Approximate values: calculated results with some random noise added.

The barrier height for electrons going from the substrate to the film for tetragonal CuGaS2 (110)/monoclinic Y2SiO5 (20-1), according to approximate r2SCAN+rVV10 with HSE06 band edges, is -1.0 eV.
The value we adopt for the approximate r2SCAN+rVV10 with HSE06 band edges barrier height for electrons going from the substrate to the film of tetragonal Sr4As2O (110)/α-Mg3Sb2 (10-11) is 0.2 eV.
Applied to orthorhombic Sb2Se3 (100)/half-Heusler YPtSb (110), approximate r2SCAN+rVV10 with HSE06 band edges gives the barrier height for electrons going from the substrate to the film as -0.73 eV.
The approximate r2SCAN+rVV10 with HSE06 band edges value of the barrier height for electrons going from the substrate to the film for TiSi2-type RuAl2 (001)/trigonal SrMg2Sb2 (0001) is 0.63 eV.
The table lists the approximate r2SCAN+rVV10 with HSE06 band edges barrier height for electrons going from the substrate to the film for Fm-3m Ar(100) on I4/mmm Ca2ZnN2(001) as about 0.09 eV.
Approximate r2SCAN+rVV10 with HSE06 band edges predicts the barrier height for electrons going from the substrate to the film for P-43m Cu3TaSe4(110) on F-43m InSb(110) to be 1.2 eV.
For R-3m RbTbSe2(10-14) on Pnma SnSe(100) (remark: 4f levels left out), the barrier height for electrons going from the substrate to the film expected from approximate r2SCAN+rVV10 with HSE06 band edges is 1.0 eV.
Modelling trigonal BaMg2As2 (0001)/orthorhombic La3TaO7 (110) with approximate r2SCAN+rVV10 with HSE06 band edges, one finds that the barrier height for electrons going from the substrate to the film is about -0.05 eV.
The approximate r2SCAN+rVV10 with HSE06 band edges functional places the barrier height for electrons going from the substrate to the film for trigonal CaMg2N2 (0001)/tetragonal Cu2HgSiTe4 (001) at about 1.8 eV.
We report the approximate r2SCAN+rVV10 with HSE06 band edges barrier height for electrons going from the substrate to the film for hexagonal KSnAs (10-10)/tetragonal Ca4As2O (101) as about -0.65 eV.
The approximate r2SCAN+rVV10 with HSE06 band edges number for the barrier height for electrons going from the substrate to the film of orthorhombic InVO4 (011)/orthorhombic InS (101) is about 0.3 eV.
For tetragonal Cu2ZnSiTe4 (110)/tetragonal BaTiO3 (100), the barrier height for electrons going from the substrate to the film at the approximate r2SCAN+rVV10 with HSE06 band edges level of theory is 0.9 eV.
Approximate r2SCAN+rVV10 with HSE06 band edges | antifluorite Mg2Si (111)/monoclinic As2Te3 (001) | barrier height for electrons going from the substrate to the film | 0.01 eV
